Machine-learning estimates, not calculations

[estimated HSE06] monoclinic HfO2 [P2_1/c], complex of a beryllium substitutional on hafnium and an oxygen monovacancy (remark: shallow levels aren't counted): E(2−/1−) - E_VBM = 5.04 eV